Estimates, from a fitted model

Columns: ML-estimated highest phonon frequency [cm-1]; ML-estimated incompressibility [GPa]
Ni2Zr2Sb3: 270 120
ZnMnLa2O6: 666 160
orthorhombic PHNO (Pnma): 2887 26
HgMgSe2: 287 49
CrH4S5: 2112 14
GaCsF4: 594 34
Ti3TaRbS9: 446 29
Li3SbO8: 840 66
As0.1Sb0.9: 166 41
Ga3In2Al3O12: 793 180
NbLi3S4: 493 23
Au0.08Ag1.92Te: 176 55
Rh3MnSm: 261 150
NiNbTe4: 259 43
CdHfO3: 668 170
Co2Mn2Ca3: 299 42
As4I2O16Pb3Ti2: 922 50
K6BiSb: 139 13
K3InS3: 319 22
monoclinic NaAg3Ir2O6 (C2/m): 663 120
LiK3(IrO3)2: 683 67
Lu4N2O9: 1169 120
PdCs2Br4: 240 11
trigonal As2Pd3S8 (P-3m1): 485 18
Cd5La2Ge: 166 59
K2Si4Se9: 487 19
Co3Sn2S1.96O0.04: 404 110
NiCo2Se4: 281 90
Ni3Nd4S8: 317 79
monoclinic Li2SiSe3 (Cc): 488 34
Zr4.1Ti0.9Sn3: 271 110
AsF3: 686 9